Task: estimate the ML model of a dielectric-dependent hybrid with spin–orbit coupling result for KTa0.5Nb0.5O3/KNb0.25Sb0.75O3 on Sr0.5Pb0.5SnO3(001) (remark: this method failed a lab check).
Answer: conduction-band edge of KNb$_{0.25}$Sb$_{0.75}$O$_3$ above that of KTa$_{0.5}$Nb$_{0.5}$O$_3$ -0.80 eV

Q: What does ML-r²SCAN give for Pr3Sb5O12 (I-43m)?
A: The modulus of rigidity (G) is 40.1 GPa.